Approximate values: calculated results with some random noise added.

For diffusion of Cu-site Ga via Cu vacancies in Cu, the approximate r²SCAN solute-vacancy binding energy (positive if they attract) is 0.15 eV.
With the approximate HSE functional, the segregation energy (from the interior of Si0.5Ge0.5) for C substituting for Ge or Si at the interface between Si0.5Ge0.5 and the Ge(001) substrate (incorporated dose: 1.55x10^14 at/cm2) (remark: the alloy is an ordered stand-in) works out to about -0.10 eV.
With approximate HSE, the binding energy (positive if they attract) (between neutral defects) for a Si–P defect pair (Si_i–P_Si) in Si (remark: P_Si–Si_i(0) has rearranged away from the named sites) is 1.15 eV.
Approximate r²SCAN+rVV10 with HSE06 band edges | Sb2Te3 on WSi2N4 (remark: this method failed a lab check: barrier for holes) | hole barrier from the lower sheet into the upper | -0.36 eV
Density functional theory with approximate PBE0 puts the transition level above valence band (+1/-1) for a Ti–N defect pair (Ti_Hf–N_O) in HfO2 (Pca21) at about 2.8 eV.
For P substituting for Ge or Si at the interface between Si0.5Ge0.5 and the Ge(001) substrate (incorporated dose: 1.55x10^14 at/cm2) (remark: the alloy is an ordered stand-in), the approximate r²SCAN partition energy (inside Si0.5Ge0.5 less inside Ge) is about -0.4 eV.
Question: For platinum in silver at 450 K, what is the free energy of segregation to grain boundaries in approximate r²SCAN? Answer: -0.02 eV.
For the metastable transition level below conduction band (+1/0) of a Zr–Zr defect pair (Zr_Sc–Zr_Sc) in C-type Sc2O3, approximate HSE yields 1.33 eV.
In the approximate HSE description of As_i diffusion in rutile SnO2 (q=+3) (remark: r2SCAN's barrier changed by -0.36 eV from the smaller supercell to the larger, so it may not be converged in the cell's size), the migration barrier (in all three dimensions) is 2.2 eV.
Applied to the Si0.75Ge0.25/Si(001) heterostructure with an interfacial Ge or Si atom replaced by Tl (incorporated dose: 1.69x10^14 at/cm2) (remark: the alloy is an ordered stand-in), approximate r²SCAN gives the segregation energy (from the interior of Si0.75Ge0.25) as 0.03 eV.
In this work, the segregation energy per defect for a 5-fold supercell of the copper Σ3(111) grain boundary containing interstitial carbon at position 1 at the approximate r²SCAN level is about -0.4 eV.
Here the electron barrier from the lower sheet into the upper for a bilayer with GaGeTe on top of SnSe2 (remark: unreliable, as it has next to no gap) is given by approximate r²SCAN+rVV10 with HSE06 band edges as about 1.0 eV.
Method: approximate r²SCAN (Ansatz, unrelaxed); property: segregation energy from the bulk; structure: B for Si in plane 3 (site 1, with 4 Si as neighbours) at a contact of amorphous Ti0.50Si0.50 on Si, wide sample 1; value: -1.02 eV.
Approximate HSE06 (VASP, unrelaxed) puts the shift of the electron barrier for a substitutional phosphorus impurity at the amorphous-Ti0.50Si0.50-on-Si contact (sample 26, atomic plane 2, Si site 2, first shell of 1 Ti and 4 Si) at -0.2 eV.
The migration barrier (in all three dimensions) obtained with approximate r²SCAN for Li_i diffusion in 3C-SiC (q=+1) is 1.66 eV.
If approximate r²SCAN is used for interstitial Cl at the Si0.75Ge0.25/Si(110) interface (incorporated dose: 0.6x10^14 at/cm2) (remark: the alloy is an ordered stand-in), the resulting segregation energy (from the interior of Si) is about -0.12 eV.
Result for a bilayer with ZrS3 on top of HfNBr, approximate r²SCAN+rVV10 with HSE06 band edges level, electron barrier from the lower sheet into the upper: about -0.4 eV.
